ML-r2SCAN meta-GGA gives K3CuGe4 (potassium copper germanide) (Pmmn) an estimated least direct gap slope with log volume of 0.35 eV.
ML-r2SCAN meta-GGA predicts that NaCa4SbSe6 (I41/amd) has a cohesive energy of 4.07 eV/atom.
ML-r2SCAN meta-GGA gives TiV3 (Fm-3m) a resistivity times mean free path of 7.7 ×10⁻¹⁶ Ω m².
ML-r2SCAN with HSE06 band edges gives F incorporated on the S sublattice in SiS2 (P21/c) (in the growth that favours it most) (remark: further charges may be stable) a formation energy with Fermi level at valence band top (charge -1) of 4.40 eV.
ML-r2SCAN meta-GGA predicts that the Y-Mg-Rh-Ag compound Y3Mg3Rh2Ag (P-62m) has an absorption of a small sphere in water (700 to 1350 nm) of 5.10 μm²/μm³.
ML-r2SCAN meta-GGA gives BeMn4S8 (beryllium manganese sulfide) (F-43m) a log moment slope with log volume of 0.58.
ML-r2SCAN meta-GGA gives Cu3Sb (copper antimonide) (Pmc21) a states at Fermi level with spin-orbit coupling of 0.246 per eV per atom.
ML-r2SCAN meta-GGA gives BaY5Rh4 (P4/mmm) a universal anisotropy index of 0.29.